ML estimates for possibly hypothetical materials (not simulated directly).

ML-r²SCAN predicts that tetragonal TaRu<sub>7</sub>Al<sub>4</sub>Si<sub>12</sub> (P4/mmm, tetragonal) has a compression modulus of 212 GPa.
ML-r²SCAN predicts that Y4Co3Au2 (I4/mcm) has a compression modulus of 83 GPa.
ML-r²SCAN gives hexagonal ordered Rb<sub>0.5</sub>Li<sub>0.5</sub>NH<sub>2</sub> (P6<sub>2</sub>22, hexagonal) a compression modulus of 22.3 GPa.
ML-r²SCAN gives tetragonal RhPt<sub>3</sub>Au<sub>4</sub> (P4/mmm, tetragonal) a compression modulus of 204 GPa.